However they are worded, all statements below give machine-learned estimates of the named method's results, not calculations or measurements. Some random noise has been added.

Evaluating the interface segregation energy (lowest-energy interface site minus semiconductor bulk site) for one tellurium atom in place of a host Ge atom at an interface site in the Lu₃Si₅/Ge (111) stack (remark: an idealized interface) with estimated DFT (r2SCAN) gives about -2.6 eV.
Estimated hybrid DFT (HSE06) binding energy (positive if they attract) (between neutral defects) for Ru on Si's site next to interstitial Ag in diamond cubic Si (Fd-3m): 2.3 eV.
Note on Ta on Mo's site next to interstitial Pt in 2H-MoS2 (P63/mmc): pair binding energy for neutral pair from neutral constituents (positive means attraction) with estimated hybrid DFT (HSE06) is about 1.49 eV.
Estimated DFT (r2SCAN) | an interstitial zirconium atom at the interface between NbB₂ and Si (110) (remark: an idealized interface) | interface segregation energy (lowest-energy interface site minus semiconductor bulk site) | about -2.6 eV
Modelling Cl on C's site next to interstitial Au in 3C-SiC (F-43m) with estimated hybrid DFT (HSE06), one finds that the binding energy (neutral defects, positive if bound) is 1.9 eV.
